Formula & Symmetry & Functional & Binding energy of the hole polaron [meV] \\
\hline
titanium tin oxide TiSnO$_{4}$ & #119 & ML-r²SCAN & 326 \\
CaLaPS & #160 & ML-r²SCAN+rVV10 and r²SCAN & 52 \\
mercury hafnium titanium oxide Hg$_{3}$HfTi$_{2}$O$_{9}$ & #164 & ML-r²SCAN & 179 \\
TlSbO$_{3}$ & #163 & ML-r²SCAN+rVV10 and r²SCAN & 109 \\
nickel zinc oxide Ni$_{2}$ZnO$_{4}$ & #88 & ML-r²SCAN & 48 \\
silver aluminum sulfide AgAl$_{5}$S$_{8}$ & #216 & ML-r²SCAN & 75 \\
K$_{2}$Ac$_{3}$AgSb$_{5}$Au$_{3}$ & #2 & ML-r²SCAN+rVV10 and r²SCAN & 7.2 \\
thallium lanthanum sulfide TlLa$_{5}$S$_{8}$ & #82 & ML-r²SCAN+rVV10 and r²SCAN & 59 \\
magnesium indium mercury oxide Mg$_{12}$In$_{2}$Hg$_{2}$O$_{17}$ & #160 & ML-r²SCAN & 318 \\
rubidium silver sulfide RbAg$_{3}$S$_{2}$ & #12 & ML-r²SCAN & 49 \\
ZnSc$_{2}$O$_{4}$ spinel & - & ML-r²SCAN & 269 \\
barium terbium oxide BaTb$_{2}$O$_{4}$ & #227 & ML-r²SCAN & 255 \\